Machine-learning estimates, not calculations

interface between Ca(111) and Ga-terminated Ti2GaC(0001) (211 MAX structure) by ML-r²SCAN+rVV10 (remark: this method has passed no lab check, and failed one on pairs that react) → ideal work of separation (W_sep) 2.01 J/m2
hexagonal VP(10-10) with a rhombohedral Y2C(10-14) overlayer by ML-r²SCAN+rVV10 → separation work 2.1 J/m2
P6/mmm MgB2(10-10) on P42/nmc HfO2(101) by ML-r²SCAN+rVV10 (remark: this method failed a lab check: work of separation) → separation work 2.43 J/m2
P42/mnm IrO2(100) on P63/mcm Hf5Si3(10-10) by ML-r²SCAN+rVV10 → separation work 5.96 J/m2